# Neural-network predictions for materials that may not exist (not calculations)

Crystal, Space group, Theory, Average volume per atom [Å^3/atom]
Au7 Pd1 Pt6 Ta1, P2₁/c, ML-r2SCAN meta-GGA, 16